Calculated results with some random noise added

With approximate DFT-HSE06, we obtain for the W_In-C_O complex in c-In2O3 (remark: C_O–W_In(+7) has rearranged away from the named sites; the host may rearrange around C_O–W_In(+7); C_O–W_In(+7) may not be converged; C_O–W_In(+6) has rearranged away from the named sites; the host may rearrange around C_O–W_In(+6); C_O–W_In(+6) may not be converged; a level of C_O–W_In may be missing) a transition level below conduction band (+7/+6) of 1.53 eV.
With approximate DFT-HSE06, we obtain for the V_O-Lu_Hf complex in monoclinic HfO2 a transition level below conduction band (-1/-2) of 0.37 eV.
With approximate DFT-HSE06, we obtain for Mn on Ga's site next to a vacancy of N in wurtzite GaN (P63mc) a transition level below conduction band (+1/0) of 2.53 eV.